Surrogate-model predictions

| Crystal | Symmetry | System | Functional | Remark | Result |
|---|---|---|---|---|---|
| α-quartz silica | #154 | pair made of a magnesium substitutional on silicon and interstitial oxygen (Mg_{Si}–O_{i}) | ML-predicted HSE06 | shallow levels aren't counted | (+2/+1) CTL above the VBM 0.98 eV |
| 4H-silicon carbide | #186 | pair made of a zinc substitutional on carbon and an oxygen interstitial defect (Zn_{C}–O_{i}) | ML-HSE06 | shallow levels aren't counted | (0/-1) CTL above the VBM 1.67 eV |
| alpha-alumina | - | pair made of a lithium substitutional on aluminum and a magnesium substitutional on aluminum (Li_{Al}–Mg_{Al}) | estimated HSE06 | shallow levels aren't counted | (0/-1) CTL above the VBM 1.17 eV |
| hafnium oxide (HfO2) | #29 | pair made of a rhenium substitutional on hafnium and a hafnium vacancy defect (Re_{Hf}–v_{Hf}) | ML-predicted HSE06 | shallow levels aren't counted | (+2/+1) CTL above the VBM 1.31 eV |
| cubic yttrium oxide | #206 | pair made of a molybdenum substitutional on yttrium and an oxygen vacancy defect (Mo_{Y}–v_{O}) | ML-estimated HSE06 | shallow levels aren't counted | (-2/-3) CTL above the VBM 5.37 eV |
| wurtzite gallium nitride | - | pair made of a manganese substitutional on gallium and a strontium substitutional on gallium (Mn_{Ga}–Sr_{Ga}) | ML-HSE06 | shallow levels aren't counted | (-1/-2) CTL above the VBM 2.43 eV |
| cubic diamond (carbon) | - | pair made of a substitutional tellurium atom and a copper interstitial defect (Te_{C}–Cu_{i}) | surrogate HSE06 | shallow levels aren't counted | (+1/0) CTL above the VBM 3.86 eV |
| c-silicon | - | pair made of a substitutional palladium atom and a nickel interstitial defect (Pd_{Si}–Ni_{i}) | estimated HSE06 | shallow levels aren't counted | (+1/0) CTL above the VBM 0.27 eV |
| HfZrO4 | Pc | Sc on Zr's site next to Si on Hf's site, an ordered alloy | ML-HSE06 | shallow levels aren't counted | (0/-1) CTL above the VBM 1.14 eV |
| rutile tin dioxide | #136 | pair made of a chlorine substitutional on oxygen and a tin vacancy defect (Cl_{O}–v_{Sn}) | surrogate HSE06 | shallow levels aren't counted | (+1/0) CTL above the VBM 1.61 eV |
| rutile titanium dioxide | - | pair made of a phosphorus substitutional on oxygen and a fluorine interstitial defect (P_{O}–F_{i}) | ML-estimated HSE06 | shallow levels aren't counted | (0/-2) CTL above the VBM 2.28 eV |
| sphalerite (zinc sulfide) | - | pair made of a barium substitutional on zinc and a zinc vacancy defect (Ba_{Zn}–v_{Zn}) | ML-predicted HSE06 | shallow levels aren't counted | (0/-2) CTL above the VBM 1.19 eV |
| β-gallium oxide | #12 | pair made of a hydrogen interstitial defect and a lithium interstitial defect (H_{i}–Li_{i}) | ML-estimated HSE06 | shallow levels aren't counted | (+2/0) CTL above the VBM 4.06 eV |
| IGZO (InGaZnO4) | #10 | pair made of a gallium-on-zinc antisite defect and a tin substitutional on zinc (Ga_{Zn}–Sn_{Zn}), chemically ordered alloy | ML-HSE06 | shallow levels aren't counted | (+3/+2) CTL above the VBM 2.67 eV |
| wurtzite zinc oxide | - | pair made of a nitrogen substitutional on oxygen and a chlorine interstitial defect (N_{O}–Cl_{i}) | ML-HSE06 | shallow levels aren't counted | (+3/+1) CTL above the VBM 0.06 eV |
| ZB gallium arsenide | - | pair made of a carbon interstitial defect and a fluorine interstitial defect (C_{i}–F_{i}) | surrogate HSE06 | shallow levels aren't counted | (+1/0) CTL above the VBM 0.55 eV |